{"formula": "La", "sg": "P6₃/mmc", "case": "dilute solid solution of potassium", "xc": "ML-r²SCAN", "heat of solution with respect to the pure elemental solute [eV]": 0.73}
{"formula": "monoclinic Ga₂O₃(100) deposited on tetragonal Sr₄As₂O(001)", "xc": "ML-r²SCAN+rVV10", "remark": "this method failed a lab check", "work of separation (WoS) [J/m^2]": 0.89}
{"formula": "Mg₂La on Ga₂AsSb(001)", "xc": "ML-r²SCAN", "γ_int [J/m^2]": -1.42}
{"formula": "In0.75Al0.25As/GaP on GaSb(001)", "xc": "ML-HSE06 + spin-orbit coupling", "remark": "this method failed a lab check", "VBM of the first layer relative to the second layer [eV]": -0.21}
{"formula": "1T-TaSe₂–monolayer SnO interface", "xc": "ML-r²SCAN+rVV10", "unrelaxed work of separation W_sep [J/m^2]": 0.24}
{"formula": "BaGa₂O₄ (011)", "sg": "P2₁/m", "case": "from the bulk band edges", "xc": "ML-HSE06", "ionization energy [eV]": 6.15}
{"formula": "Gd3Co2Sn4", "sg": "C2/m", "case": "(100) surface", "xc": "ML-r²SCAN", "work function Φ [eV]": 3.07}
{"formula": "NiRhPtZn", "sg": "I4̄m2", "xc": "ML-r²SCAN", "bulk resistivity at room temperature [μΩ·cm]": 8.0}
{"formula": "Sr₂PdGa₂", "sg": "C2/m", "xc": "ML-r²SCAN", "free-carrier plasma frequency [eV]": 3.09}
{"formula": "Sr3Sn2O7", "sg": "Cmc21", "case": "O migration by the interstitial mechanism, charge: 2, path: the easiest", "xc": "ML-HSE06 on a learned potential's paths", "activation barrier for hopping [eV]": 1.13}
{"formula": "a-Pb–Ge–Ca–O (41.3 at.% Pb, 3.8 at.% Ge, 2.9 at.% Ca and 51.9 at.% O)", "xc": "ML-r²SCAN+rVV10", "remark": "a learned potential made the glass", "mass density (ρ) [g/cm^3]": 7.67}
{"formula": "FeCo₄Ge₃", "sg": "Pmm2", "xc": "ML-GGA-PBEsol", "bulk resistivity at room temperature [μΩ·cm]": 35.8}
{"formula": "InGeTe bilayer", "xc": "ML-r²SCAN+rVV10", "remark": "this method failed a lab check", "reversible work of separation per unit interface area [J/m^2]": 0.253}
{"formula": "Mn₃Fe₂Co₃NiGe₃", "sg": "I4̄m2", "xc": "ML-r²SCAN", "free-carrier plasma frequency [eV]": 3.47}
{"formula": "NaSi₁₇ type-II silicon clathrate", "xc": "ML-LDA", "shear modulus G [GPa]": 48.8}
{"formula": "Ti₉N₁₀", "sg": "P4̄", "xc": "ML-r²SCAN", "K0 [GPa]": 271}